Surrogate-model predictions

Calculations on the complex formed by oxygen in an interstitial position and tellurium on the silicon site in 3C-SiC with ML-predicted hybrid DFT (HSE06) yield a binding energy (positive if they attract) (Fermi level at the conduction band's bottom) of 0.12 eV.